Wherever a method is named below, the value is a machine-learned estimate of what it would give, not a calculation or measurement. Some random noise has been added.

Based on estimated r2SCAN, the energy of segregation (dopant at the optimal interface site minus dopant in the semiconductor) for the Mo interstitial at an interface site in the Ta5B6/Si(110) stack (remark: an idealized interface) is estimated at about -1.2 eV.
As for Cu(111)/M′-fergusonite-type YTaO4(010) with 4.7 C atoms per square nanometre between film and substrate (remark: not checked against measurements), the film-substrate work of separation (including relaxation, with the impurity remaining on the surface where it is more stable) with estimated r2SCAN comes out at 0.28 J/m2.
In this work, the relaxed adhesion energy (work per area to split the interface, minimized over which surface keeps the impurity) for an interface holding Cr at 7.4 atoms per nm² between Ir(001) and rutile-type TiO2(100) (remark: this method failed a lab check: a work of adhesion's change between two substrates) at the estimated r2SCAN+rVV10 level is 2.7 J/m2.
We consider Cl at an interstitial site and an empty O lattice site in adjacent positions in the bixbyite In2O3 lattice, for which the estimated HSE06 binding energy (neutral pair relative to its separate neutral parts, positive if bound) is 5.57 eV.
In this work, the relaxed work of adhesion for LaInO3(001) (orthorhombic perovskite structure) covered first with N impurities at 7.2e14 cm⁻² and then with Pt(111) (remark: not checked against measurements) at the estimated r2SCAN level is about 0.1 J/m².
Estimated HSE06 | a defect pair in Hf0.5Zr0.5O2 in hafnia's polar orthorhombic form, with Hf and Zr in alternate (001) planes with Co on the Zr sublattice next to interstitial Hf | neutral-state binding energy | about 8.7 eV
For Al on the Si sublattice where NiGe meets SiGe(110) (remark: an idealized interface), the dopant segregation energy (best interface site relative to the semiconductor interior, negative if the interface is preferred) expected from estimated r2SCAN is -0.7 eV.
Modelling Ag(111)/SrO(001) (rock salt structure) with 6.1e14 Zr atoms per square centimetre between film and substrate (remark: this method failed a lab check: a work of adhesion's change between two substrates) with estimated r2SCAN+rVV10, one finds that the interfacial work of separation is about 1.9 J/m².
For a complex of N on the O sublattice and a single W interstitial at nearest-neighbour separation in anatase TiO2, the pairing energy (isolated neutral defects minus neutral pair, positive if bound) expected from estimated HSE06 is 3.22 eV.
The estimated r2SCAN functional places the interface segregation energy (referenced to the dopant inside the semiconductor, negative if the best interface site attracts it) for a single Sn atom replacing Si at an interface site in the ScCo/Si(110) stack (remark: an idealized interface) at about -0.8 eV.
Our estimated HSE06 estimate of the neutral binding energy (referenced to the two isolated neutral defects, positive if pairing is favoured) for an extra Fe atom between lattice sites and the O monovacancy on neighbouring sites in MgO is 4.4 eV.
